A fitted model's guesses (not simulated directly):

When Ti alloyed with Pt (T = 650 K) is calculated with ML-r2SCAN meta-GGA, the Gibbs energy of GB segregation is -0.42 eV.
We ran ML-r2SCAN meta-GGA on the (11-20) surface plane of SrYIn2CuS5 in P3m1, trigonal and found that its ionization potential is 4.49 eV.
When titanium on the barium site in barium germanide Ba2Ge in Pnma, orthorhombic is calculated with ML-r²SCAN with HSE06 band edges (remark: further charges may be stable), the (0/+) charge transition level above the VBM is 0.18 eV.
We ran ML-r²SCAN+rVV10 on a-In18P47S35 (remark: a learned potential made the glass) and found that its E_form is -0.29 eV atom⁻¹.
When Cl in hcp Co at 900 K is calculated with ML-r2SCAN meta-GGA, the Gibbs energy of GB segregation is -1.08 eV.
We ran ML-r2SCAN meta-GGA on MnFeCoPt intermetallic in F-43m, cubic and found that its bulk modulus is 183 GPa.
We ran ML-r2SCAN meta-GGA on a V5Si3/AlGaN2(10-10) stack and found that its interfacial energy is 2.30 J m⁻².
When the junction between Bi0.5La0.5InO3 and Pb0.5Ba0.5HfO3, pseudomorphic on Y0.5Bi0.5ScO3(001) is calculated with an ML model of a dielectric-dependent hybrid + spin-orbit coupling (remark: this method failed a lab check), the band offset CBM(Ba0.5Pb0.5HfO3) − CBM(La0.5Bi0.5InO3) is -0.19 eV.